At the ML-r2SCAN+rVV10 level, K2O(110) on a SnO2(110) substrate, lattice match 2 (remark: this method failed a lab check) shows a work of separation per unit area of 1.5 J m⁻².